Estimates for ideal, clean interfaces

[estimated r²SCAN+rVV10] R-3m PtCoO2(0001) on P6/mmm LaGa2(0001): work of separation per unit area = 5.14 J m⁻²
[estimated r²SCAN+rVV10] Fm-3m Cu(110) on Ibam V6Si5(010): work of separation per unit area = 3.26 J m⁻²
[estimated r²SCAN+rVV10] hafnium ditelluride (0001)/iron(II,III) oxide (110) interface: work of separation per unit area = 0.63 J m⁻²
[estimated r²SCAN+rVV10] cubic carbon(100)/KLaO2(10-14) interface: work of separation per unit area = 2.18 J m⁻²
[estimated r²SCAN+rVV10] niobium diselenide (0001)/cesium hydride (100) interface (remark: this method failed a lab check: work of separation): work of separation per unit area = 0.42 J m⁻²
[estimated r²SCAN+rVV10] hexagonal niobium nitride (10-11)/lithium bromide (100) interface (remark: this method failed a lab check: work of separation): work of separation per unit area = 1.15 J m⁻²
[estimated r²SCAN+rVV10] Ta3B2(110)/vanadium aluminum carbide (10-10) interface: work of separation per unit area = 3.15 J m⁻²
[estimated r²SCAN+rVV10] NiMnSb(100)/titanium carbide (100) interface: work of separation per unit area = 2.96 J m⁻²
[estimated r²SCAN+rVV10] pentavanadium trisilicide (101)/Cu3Al(100) interface: work of separation per unit area = 3.38 J m⁻²
[estimated r²SCAN+rVV10] Pm-3m FeRh(100) on P21/c ZrO2(110) (remark: this method failed a lab check: work of separation): work of separation per unit area = 1.69 J m⁻²
[estimated r²SCAN+rVV10] cubic lanthanum(111)/strontium(10-11) interface: work of separation per unit area = 1.1 J m⁻²
[estimated r²SCAN+rVV10] lead zirconate (001)/magnesium oxide (100) interface: work of separation per unit area = 1.98 J m⁻²
[estimated r²SCAN+rVV10] titanium carbide (100)/cesium fluoride (100) interface (remark: this method failed a lab check: work of separation): work of separation per unit area = 0.48 J m⁻²
[estimated r²SCAN+rVV10] Pbam Ru5Si3(100) on I4/mcm Co2B(211): work of separation per unit area = 4.82 J m⁻²
[estimated r²SCAN+rVV10] Ti2InN(0001)/tantalum diboride (10-11) interface: work of separation per unit area = 4.78 J m⁻²
[estimated r²SCAN+rVV10] cubic lanthanum aluminate (100)/zinc monoarsenide (100) interface: work of separation per unit area = 1.29 J m⁻²
[estimated r²SCAN+rVV10] zirconium ditelluride (0001)/NdPdBi(100) interface (remark: this method failed a lab check: work of separation): work of separation per unit area = 0.79 J m⁻²
[estimated r²SCAN+rVV10] B-terminated hafnium diboride (0001) covered by barium(110) (remark: this method has passed no lab check, and failed one on pairs that react): interface separation energy = 3.14 J m⁻²
[estimated r²SCAN+rVV10] silver(111)/BaAgP(0001) interface (remark: this method failed a lab check: work of separation): work of separation per unit area = 0.72 J m⁻²
[estimated r²SCAN+rVV10] palladium(111)/LaOS(110) interface (remark: this method failed a lab check: work of separation): work of separation per unit area = 1.47 J m⁻²
[estimated r²SCAN+rVV10] N-terminated ditantalum nitride (−12−11) covered by osmium(0001) (remark: this method has passed no lab check, and failed one on pairs that react): interface separation energy = 4.45 J m⁻²
[estimated r²SCAN+rVV10] silver copper sulfide (010)/lithium sulfide (110) interface: work of separation per unit area = 0.64 J m⁻²
[estimated r²SCAN+rVV10] magnesium diboride (10-11)/Bi2Te2Se(0001) interface (remark: this method failed a lab check: work of separation): work of separation per unit area = 0.58 J m⁻²
[estimated r²SCAN+rVV10] Pnma Nb2C(100) on P21/m Ir4Si5(001): work of separation per unit area = 4.24 J m⁻²
[estimated r²SCAN+rVV10] HfIr3(100)/magnesium indium sulfide (100) interface (remark: this method failed a lab check: work of separation): work of separation per unit area = 2.6 J m⁻²
[estimated r²SCAN+rVV10] tantalum monoboride (010)/zirconium disilicide (010) interface: work of separation per unit area = 4.83 J m⁻²
[estimated r²SCAN+rVV10] Pnma Cr3C(011) on Fm-3m LuS(100): work of separation per unit area = 2.48 J m⁻²
[estimated r²SCAN+rVV10] hafnium germanate (112) covered by lanthanum(001) (remark: this method failed a lab check: a work of adhesion's change between two substrates): interface separation energy = 2.82 J m⁻²
[estimated r²SCAN+rVV10] pentavanadium trisilicide (110)/CoSn(0001) interface: work of separation per unit area = 4.72 J m⁻²
[estimated r²SCAN+rVV10] silver iodide (111)A/sodium sulfide (111) interface: work of separation per unit area = 0.61 J m⁻²
[estimated r²SCAN+rVV10] Fd-3m Si(110) on Fd-3m MgAl2O4(100): work of separation per unit area = 2.39 J m⁻²
[estimated r²SCAN+rVV10] lanthanum oxyfluoride (001)/zinc aluminum telluride (100) interface: work of separation per unit area = 0.66 J m⁻²